Compound  Symmetry  Theory  Remark  Result
(001)-oriented VNbGd₄SiO₁₂ surface  P2/m  ML-r2SCAN  -  surface energy γ 1.19 J/m2
(211)-oriented PdTi surface  Pm3̄m  ML-r2SCAN  -  work function Φ 3.83 eV
ScInAl2O6  P-3m1  ML-r2SCAN  -  r2SCAN high-frequency relative permittivity 3.75
glassy Co₆₆Cr₁₁Ni₉P₁₄  -  ML-r2SCAN  a learned potential made the glass  mass density 8.07 g/cm^3